| crystal | space group | method | predicted band gap [eV] |
|---|---|---|---|
| H<sub>18</sub>N<sub>14</sub>O<sub>3</sub> | P2<sub>1</sub>/c, no. 14 | ML-r2SCAN+rVV10 | 4.19 |